Surrogate-model predictions

4H-SiC, Ge occupying one Si site as a nearest neighbour of the Bi-on-C substitution by ML-predicted HSE06 → complex binding energy with E_F at the conduction band's bottom -0.03 eV
rutile TiO2 in P42/mnm, Nb on Ti's site next to Si on Ti's site by estimated HSE06 (remark: shallow levels aren't counted) → (+1/0) level measured from the valence band maximum 3.19 eV
zinc-blende BAs, diffusing Ge interstitials in charge state 0 by surrogate r2SCAN → diffusion barrier 1.38 eV
AlN in P63mc, B(i) in charge state +1, wurtzite by surrogate r2SCAN → migration barrier 1.28 eV
bixbyite Y2O3, La on Y's site next to N on O's site by estimated HSE06 → binding energy associated with La_Y(0) + N_O(+4) → La_Y–N_O(+4) 0.12 eV
ZnSe, Zn-site Zr with an adjacent Zn vacancy [0], zinc-blende by ML-estimated HSE06 → migration barrier 1.64 eV
zinc-blende AlAs in F-43m, Se on the As sublattice next to substitutional La on the Al site by surrogate HSE06 → binding energy (positive if they attract) (Fermi level at the valence band's top) 0.26 eV
2H-MoS2 in P63/mmc, F substituting for S in the first coordination shell of Fe substituting for Mo by ML-HSE06 → binding energy (positive if they attract) (F_S(0) + Fe_Mo(0) → F_S–Fe_Mo(0)) 0.07 eV
monoclinic ZrO2, W-on-Zr substitution paired with the Al-on-Zr substitution at nearest-neighbour distance by ML-predicted HSE06 → binding energy in the neutral charge state 3 eV
zinc-blende InP, W(i) in charge state +4 by ML-predicted r2SCAN → migration barrier 1.85 eV
HfZrO4 in Pc, 1NN complex of one Co atom in an interstitial position with a vacant O site, an ordered alloy by ML-predicted HSE06 → binding energy (attraction positive) for v_O(+2) + Co_i(+3) → v_O–Co_i(+5) -0.34 eV
ceria (CeO2) in Fm-3m, Hf on Ce's site next to Hf on Ce's site by ML-estimated HSE06 (remark: shallow levels aren't counted) → +1/0 level relative to the VBM 0.8 eV
LiTaO3 in R3c, migration of interstitial As, rhombohedral, charge +1 by estimated r2SCAN → migration barrier 0.96 eV
α-Al2O3, Mg_Al-Be_i pair by ML-predicted HSE06 → complex binding energy with E_F at mid-gap 1.21 eV
cuprite Cu2O, complex of the C_O substitutional defect and C on the O sublattice at nearest-neighbour separation by ML-HSE06 → pair binding energy at total charge -2 0.35 eV
GaAs, C(Ga) diffusing via V(Ga) with charge -2, zinc-blende by ML-r2SCAN → hopping barrier for long-range diffusion 2.89 eV